Estimated by a model fitted to DFT

* quartz (SiO2) (space group P3221), substitutional Hf on the Si site paired with the S_O substitutional defect at nearest-neighbour distance: surrogate HSE06 reaction energy gain for Hf_Si(0) + S_O(+2) → Hf_Si–S_O(+2) 1.87 eV
* 4H-SiC, complex of interstitial F and an extra, interstitial N atom: surrogate HSE06 binding energy, neutral complex from neutral partners 2.77 eV
* bixbyite In2O3 (space group Ia-3), Cr interstitial beside a Si atom occupying an In site: ML-estimated HSE06 binding energy associated with Si_In(+1) + Cr_i(+1) → Si_In–Cr_i(+2) 0.46 eV
* diamond cubic Si, Fe atom at an interstitial site paired with a Si_i interstitial: estimated HSE06 pair binding energy (Fe_i(0) + Si_i(0) → Fe_i–Si_i(0)) 1.55 eV
* monoclinic HfO2, complex of Cu on the Hf site and Te on the O site: surrogate HSE06 reaction energy gain for Cu_Hf(-1) + Te_O(+4) → Cu_Hf–Te_O(+3) 4.63 eV
* SiGe, ordered as zinc blende (the real alloy is random), Bi_Ge-C_Si complex: ML-estimated HSE06 binding energy (positive if they attract) (Bi_Ge(+1) + C_Si(0) + 2 e⁻ → Bi_Ge–C_Si(-1)) 0.46 eV
* bulk 2H-MoS2, C interstitial beside a Be atom at an interstitial site: estimated HSE06 energy released by the reaction Be_i(+1) + C_i(0) → Be_i–C_i(+1) 1.77 eV
* cubic BN, complex of a cadmium atom occupying a boron site and a magnesium atom occupying a boron site: ML-HSE06 binding energy (positive if they attract) (Fermi level at mid-gap) -0.9 eV
* zinc-blende ZnSe (space group F-43m), Sr_Zn-C_i pair: estimated HSE06 neutral-state association energy 0.35 eV
* diamond-cubic Ge (space group Fd-3m), N-on-Ge substitution adjacent to a single K interstitial: ML-HSE06 binding energy with pair and constituents neutral 1.39 eV
* CuAu-I ordered InGaAs2 (space group P-4m2), 1NN complex of Ca substituting for Ga with interstitial C, an ordered alloy: ML-predicted HSE06 neutral complex dissociation energy 0.94 eV
* zinc-blende BAs, Sn on B's site next to Sr on B's site: ML-predicted HSE06 fixed-charge binding energy (q = +2) -0.08 eV
* crystalline InGaZnO4, with Ga and Zn ordered in rows, Ta replacing a Zn atom next to Zr replacing an In atom: ML-predicted HSE06 stabilization energy of the pair in Ta_Zn(+1) + Zr_In(+1) → Ta_Zn–Zr_In(+2) -0.11 eV
* hafnon, HfSiO4, K substituting for Si beside Be substituting for Hf: estimated HSE06 binding energy (positive if they attract) (between neutral defects) 3.55 eV
* quartz-type GeO2, As_O-Mo_Ge pair: ML-HSE06 binding energy for As_O(+2) + Mo_Ge(+2) → As_O–Mo_Ge(+4) -0.98 eV
* 2H-AlN, Sn-on-Al substitution paired with one As atom in place of a host N atom at nearest-neighbour distance: surrogate HSE06 equilibrium binding energy at mid-gap 0.24 eV
* cubic Y2O3 (space group Ia-3), Zr_Y substitution beside Ga on the Y site: ML-estimated HSE06 binding energy of the pair in charge state -2 0.4 eV
* β-Ga2O3, complex of interstitial iron and an extra, interstitial hydrogen atom: ML-predicted HSE06 binding energy (attraction positive) for Fe_i(0) + H_i(+1) → Fe_i–H_i(+1) 0.31 eV
* rutile SnO2 (space group P42/mnm), nearest-neighbor pair of a Ta atom occupying a Sn site and C at an O site: ML-estimated HSE06 binding energy, neutral complex from neutral partners 1.17 eV
* rutile TiO2 (space group P42/mnm), Mg_Ti-Cl_i complex: surrogate HSE06 binding energy with pair and constituents neutral 2.13 eV
* wurtzite GaN, Ni on Ga's site next to Se on N's site: estimated HSE06 complex binding energy with E_F at the valence band's top 0.33 eV
* fluorite CaF2, nearest-neighbour pair of W occupying one Ca site and a vacancy on the F sublattice: surrogate HSE06 binding energy (positive if they attract) (W_Ca(+1) + v_F(+1) → W_Ca–v_F(+2)) -0.26 eV
* θ-Al2O3, Cu on the Al sublattice next to an extra N atom between lattice sites: ML-HSE06 binding energy (positive if they attract) (between neutral defects) 2.17 eV
* rhombohedral LaAlO3, lithium in place of one aluminum atom beside fluorine in place of one oxygen atom: ML-estimated HSE06 binding energy, neutral complex from neutral partners 5.21 eV
* ZrSiO4 (space group I41/amd), vacancy of Zr next to interstitial Co: ML-estimated HSE06 binding energy of the pair in charge state -1 5.01 eV
* HfZrO4 (space group Pc), one Ca atom in place of a host Zr atom immediately neighbouring the Zr_O substitutional defect, an ordered alloy: estimated HSE06 fixed-charge binding energy (q = -2) 0.44 eV
* m-ZrO2, nearest-neighbour configuration of the N-on-O substitution and one Mn atom in place of a host Zr atom: surrogate HSE06 binding energy of the neutral pair 1.15 eV
* wurtzite BeO, B on Be's site next to Re on Be's site: ML-HSE06 binding energy (Fermi level at the valence band's top) -1.87 eV
* zinc-blende GaP (space group F-43m), substitutional S on the P site directly beside the C_i defect: ML-predicted HSE06 binding energy (positive if they attract) (S_P(+1) + C_i(-1) → S_P–C_i(0)) 0.81 eV
* wurtzite ZnO, interstitial Be atom next to substitutional Ag on the Zn site: surrogate HSE06 pair binding energy (Ag_Zn(0) + Be_i(+2) → Ag_Zn–Be_i(+2)) 0.6 eV
* β-Si3N4 (space group P63/m), C on N's site next to Ga on Si's site: estimated HSE06 energy lowering upon pairing, C_N(+1) + Ga_Si(-1) → C_N–Ga_Si(0) 0.89 eV
* MgO (space group Fm-3m), nearest-neighbor pair of a Fe atom at an interstitial site and Ti replacing a Mg atom: surrogate HSE06 charge-conserving binding energy for Ti_Mg(+2) + Fe_i(+1) → Ti_Mg–Fe_i(+3) -0.82 eV